These calculated values have been blurred a little, so none is exact.

The approximate r²SCAN result for the two-dimensional migration barrier ΔEm in the (0 0 1) plane (upper limit) of S migration by the interstitial mechanism in Ga2O3 (C2/m, β-phase, charge +2) is 2.0 eV.
The approximate r²SCAN data give the upper bound on the 3D migration barrier for migration of the hafnium interstitial in LiO₃Ta (R3c, No. 161, rhombohedral, q = +4) as about 4.9 eV.
The approximate r²SCAN data give the upper bound on the 3D migration barrier for migration of the tungsten interstitial in O₂Zr (P2₁/c, No. 14, monoclinic, q = +6) (remark: r2SCAN's barrier changed by -0.81 eV from the smaller supercell to the larger, so it may not be converged in the cell's size; The r2SCAN search in 96 sites also met a path whose top is at only about 2.0 eV) as 2.6 eV.
The upper bound on the 3D migration barrier for migration of the titanium interstitial in F₃Y (Pnma, No. 62, orthorhombic, q = +4), according to approximate r²SCAN, is 1.3 eV.
With the approximate r²SCAN functional, the upper bound on the 3D migration barrier for migration of the titanium interstitial in O₂Sn (P4₂/mnm, No. 136, rutile, q = +4) (remark: The lowest form's or the saddle's largest moves, in the smaller cell and then in HSE06, add up to over 0.8 Å, so HSE06's value is less sure) works out to 1.52 eV.
Note that the approximate r²SCAN upper bound on the 3D migration barrier for migration of the manganese interstitial in Ga₂O₃ (C2/m, No. 12, β-phase, q = +2, unpaired electrons: 5) is 1.51 eV.
